BYCrO<sub>6</sub> (P2/c, No. 13)
functional: ML-r2SCAN
predicted band gap: 2.06 eV

Zn<sub>5</sub>Si<sub>2</sub>Ge<sub>3</sub>As<sub>5</sub>P<sub>5</sub> (Cc, No. 9), Ni atom occupying a Ge lattice site (NiGe), growth conditions giving the lowest defect formation energy
functional: ML-r2SCAN with HSE06 band edges
remark: further charges may be stable
formation energy with Fermi level in mid gap: 1.33 eV

a-Hf<sub>0.49</sub>Ta<sub>0.31</sub>B<sub>0.2</sub>O<sub>2.055</sub>
functional: ML-r2SCAN+rVV10
remark: a learned potential made the glass
Young's modulus: 108 GPa

K₀.₅Na₀.₅Ta₀.₇₅Nb₀.₂₅O₃/KSb₀.₇₅Nb₀.₂₅O₃ heterojunction, pseudomorphic on BiAl₀.₇₅Sc₀.₂₅O₃(001)
functional: an ML model of a dielectric-dependent hybrid + SOC
remark: this method failed a lab check
electron barrier from the first layer into the second: -0.32 eV

Cd<sub>2</sub>AgSnGe<sub>3</sub> (P-43m, No. 215)
functional: ML-r2SCAN
predicted band gap: 0.00 eV

Na<sub>2</sub>AcPuTe<sub>4</sub> (P2/m, No. 10)
functional: ML-r2SCAN+rVV10
hole mass: 1.06 m_e

Pr<sub>2</sub>(I<sub>2</sub>O<sub>6</sub>)(IO<sub>3</sub>)<sub>4</sub> (P2<sub>1</sub>/c, No. 14)
functional: ML-r2SCAN
electron effective mass: 2.39 electron masses

ZrZnGe<sub>2</sub>O<sub>6</sub> (P3<sub>1</sub>21, No. 152)
functional: ML-r2SCAN
bulk modulus: 113 GPa